Neural-network predictions:

Calculations on the (102) surface of Cu3GaTe4 (I-42m) with ML-r2SCAN+rVV10 yield a work function of 5.3 eV.

Calculations on Ge and Ti on each other's sites in Ti12Al3Ge (Pmmm) (charge: 0) with ML-r2SCAN meta-GGA yield an antisite pair formation energy (nearby sites) of 0.6 eV.

With ML-HSE06 hybrid DFT, we obtain for Nb<sub>Hf</sub> in Hf<sub>7</sub>O<sub>16</sub>Zr (P-1) (remark: further charges may be stable) a donor level (+/0) above E<sub>v</sub> of 3.6 eV.

Calculations on TlCuMoSe4 (R3) with ML-r2SCAN+rVV10 yield a heat of formation of -0.4 eV/atom.

Calculations on glassy silicon strontium magnesium oxynitride (Sr/(Si+Sr+Mg) = 0.32, Mg/(Si+Sr+Mg) = 0.21, N/(N+O) = 0.1) with an ML model of a learned potential yield a dens. of 3.4 g/cc.

With an ML model of a dielectric-dependent hybrid with spin–orbit coupling, we obtain for K<sub>0.5</sub>Ag<sub>0.5</sub>Ta<sub>0.5</sub>Nb<sub>0.5</sub>O<sub>3</sub>/LaGa<sub>0.25</sub>Sc<sub>0.75</sub>O<sub>3</sub>, (001) orientation, at the in-plane lattice constant of NaNbO<sub>3</sub> (remark: this method failed a lab check) a barrier height for electrons going from K<sub>0.5</sub>Ag<sub>0.5</sub>Ta<sub>0.5</sub>Nb<sub>0.5</sub>O<sub>3</sub> to LaGa<sub>0.25</sub>Sc<sub>0.75</sub>O<sub>3</sub> of 3.2 eV.

Calculations on I4/mcm Hf2Si(101) on R-3m YOF(0001) with ML-r2SCAN+rVV10 with HSE06 band edges (remark: this method failed a lab check) yield an electron barrier height of 1.7 eV.

With ML-r2SCAN+rVV10, we obtain for Ga<sub>3</sub>PdRu<sub>2</sub> (130) (Cmmm) a work function of 4.7 eV.

Calculations on MgSe<sub>5</sub>Zn<sub>4</sub> (I-4m2) with ML-r2SCAN+rVV10 yield a predicted band gap of 2.1 eV.

Calculations on AgMnF5 (C2/c) with ML-HSE06 hybrid DFT yield a predicted band gap of 1.2 eV.

With ML-r2SCAN meta-GGA, we obtain for FeZnGaGe (P3m1) an ω<sub>p</sub> of 3.6 eV.

With ML-r2SCAN meta-GGA, we obtain for F<sub>6</sub>Fr<sub>2</sub>RbSc (331) (Fm-3m) a surface energy σ of 0.3 J/m^2.

Calculations on Ni<sub>4</sub>P<sub>3</sub>Ti<sub>2</sub> (Amm2) with ML-r2SCAN+rVV10 yield a predicted band gap of 0.0 eV.

With ML-r2SCAN+rVV10, we obtain for Fe<sub>3</sub>HfO<sub>5</sub> (Pc) a predicted band gap of 0.3 eV.

Calculations on V<sub>S</sub> in AuCdCsS<sub>2</sub> (Cmme) with ML-r2SCAN+rVV10 with HSE06 band edges (remark: further charges may be stable) yield a donor level (+/0) above E<sub>v</sub> of 0.5 eV.

With ML-r2SCAN+rVV10, we obtain for the Ca<sub>5</sub>P<sub>3</sub>O<sub>12</sub>F (10-11) [P6<sub>3</sub>/m]/AgScO<sub>2</sub> (11-20) [R-3m] interface, fit 4 (remark: this method failed a lab check) a work of separation of 1.1 J/m^2.

With ML-r2SCAN meta-GGA, we obtain for Cu<sub>4</sub>GeN<sub>8</sub> (100) (I4<sub>1</sub>/a) a VBM depth below vacuum of 4.7 eV.

Calculations on a-SiO2–MgO–Sc2O3 (50.5 mol% SiO2, 41.9 mol% MgO, 7.5 mol% Sc2O3) with ML-r2SCAN meta-GGA (remark: a learned potential made the glass) yield a predicted bandgap energy with band tails included of 4.3 eV.

Calculations on the 1L MoSe<sub>2</sub>/TiS<sub>2</sub> interface with ML-r2SCAN+rVV10 with HSE06 band edges (remark: this method failed a lab check) yield an electron barrier height of 1.7 eV.

With ML-r2SCAN+rVV10 with HSE06 band edges, we obtain for P42/nmc HfO2(101) on Pmc21 ScAlN2(110) [wurtzite (10-10)] a barrier height for holes going from HfO<sub>2</sub> to ScAlN<sub>2</sub> of -1.7 eV.

Calculations on two-layer MnTe<sub>2</sub> with ML-r2SCAN+rVV10 (remark: this method failed a lab check) yield a work of separation of 0.38 J/m^2.

Calculations on the (110) surface of ScGa (Pm-3m) with ML-r2SCAN+rVV10 yield a work function of 3.9 eV.

Calculations on a crystalline Ti<sub>3</sub>MoN<sub>4</sub> gate on a-HfO<sub>2</sub>, interfacial oxygen 4.5 nm⁻² with ML-r2SCAN meta-GGA (remark: a learned potential made the glass; this method failed a lab check) yield an effective work function of 5.1 eV.

With ML-r2SCAN meta-GGA, we obtain for the (Te_Y + Y_Te) defect complex in S<sub>5</sub>TeY<sub>4</sub> (C2/m) (charge: 0) an antisite pair formation energy (nearby sites) of 5.0 eV.

Calculations on AlBa<sub>9</sub>Fe<sub>2</sub>P<sub>9</sub> (Pnma) with ML-r2SCAN and r2SCAN+rVV10 yield a static dielectric constant of 19.

With ML-r2SCAN with HSE06 band edges, we obtain for the diamond (111)–W<sub>2</sub>B interface (remark: this method failed a lab check) an electron barrier height of 4.3 eV.

With ML-r2SCAN meta-GGA, we obtain for LaRa3Pb5Ta3O21 (Cmc21) a κ<sub>L</sub> (avg., isotopically pure, 300 K, r2SCAN-BTE) of 1.4 W m-1 K-1.

With ML-HSE06 hybrid DFT, we obtain for Sr<sub>Ag</sub> in wurtz-kesterite Ag<sub>2</sub>S<sub>4</sub>SiZn (remark: further charges may be stable) a donor level (+/0) above E<sub>v</sub> of 2.9 eV.

With ML-HSE06 with spin–orbit coupling, we obtain for Hg<sub>0.5</sub>Zn<sub>0.5</sub>Se/Cd<sub>0.3125</sub>Mg<sub>0.6875</sub>S<sub>0.4375</sub>Se<sub>0.5625</sub>, (110) orientation, at the in-plane lattice constant of Ge (remark: this method failed a lab check) a barrier height for electrons going from Hg<sub>0.5</sub>Zn<sub>0.5</sub>Se to Cd<sub>0.3125</sub>Mg<sub>0.6875</sub>S<sub>0.4375</sub>Se<sub>0.5625</sub> of 1.1 eV.

Calculations on amorphous Ir26Si27Co22H25 at 2.541 g/cm³ with ML-r2SCAN+rVV10 (remark: a learned potential made the glass) yield an E of 186 GPa.

With ML-r2SCAN meta-GGA, we obtain for Cl<sub>2</sub>Cs<sub>4</sub>Se (I4<sub>1</sub>/amd) an electronic part of the relative permittivity at the r²SCAN level of 2.8.

With ML-r2SCAN meta-GGA, we obtain for Mn2Pt5Ag (I4/mmm) a bulk modulus of 202 GPa.